Task: estimate the ML model of a dielectric-dependent hybrid + SOC result for Ca0.5Pb0.5Zr0.25Ti0.75O3/LaScO3 on Sr0.5Pb0.5SnO3(001) (remark: this method failed a lab check).
Answer: ΔEv (Ca0.5Pb0.5Zr0.25Ti0.75O3 relative to LaScO3) 1.14 eV

Task: estimate the ML-r²SCAN+rVV10 with HSE06 band edges result for Au(001)/La2SiO5(−101).
Answer: Schottky barrier height for electrons 3.55 eV

Q: What does ML-r²SCAN+rVV10 give for glassy Te11.6Al10.9Hf9.8Ti2.8O64.9 (remark: a learned potential made the glass)?
A: The E_form is -2.64 eV per atom.

Task: estimate the ML-r²SCAN and r²SCAN+rVV10 result for Sc3CrTe3S9 (space group Imm2, no. 44).
Answer: static εr 18.6

Task: estimate the ML-r2SCAN result for K2LiAsF6 (space group I41/a, no. 88).
Answer: CBM effective mass 2.66 m0

Q: What does ML-PBEsol give for Hf3TiO8 (space group P-42m)?
A: The electronic contribution to the dielectric constant is 5.60.

Q: What does ML-r²SCAN+rVV10 give for glassy Al-doped WO3 (14 cation % Al) (remark: a learned potential made the glass)?
A: The Young's modulus (Y) is 38.6 GPa.

Q: What does ML-r2SCAN give for ScCo2Ga (space group Fm-3m)?
A: The G is 82 GPa.

Q: What does ML-r2SCAN give for HfSc3Ga8 (space group P3m1, no. 156)?
A: The G is 66 GPa.

Q: What does ML-r²SCAN with HSE06's shift give for glassy Si19.9Al9.4Te5.6O65.1 (remark: a learned potential made the glass; this method failed a lab check)?
A: The predicted Tauc optical gap is 4.60 eV.

Q: What does ML-r2SCAN give for CsBe2ZnCu3S5 (space group Imm2)?
A: The average LTC at 300 K excluding isotope scattering, from r2SCAN Boltzmann transport calculations is 2.08 W/(m K).

Task: estimate the ML-r²SCAN+rVV10 result for the (001) surface of ScN2F3 (space group P21/m) (from the bulk band edges).
Answer: E_vac − E_VBM 8.83 eV

Task: estimate the ML-r²SCAN+rVV10 result for C20H12FeN8Pd (space group P-1, no. 2).
Answer: mh* 6.5 m0

Q: What does ML-r2SCAN give for the (011) surface of NiGe3P4 (space group Pm)?
A: The r²SCAN adsorption energy of OOH is 3.07 eV.

Q: What does ML-r2SCAN give for InSc6Te5 (space group C2/m, no. 12)?
A: The predicted band gap is 0.00 eV.

Task: estimate the ML-r²SCAN with HSE06's shift result for glassy Si21.1Zr14.7O49.4N14.8 (remark: a learned potential made the glass; this method failed a lab check).
Answer: predicted Tauc optical gap 4.15 eV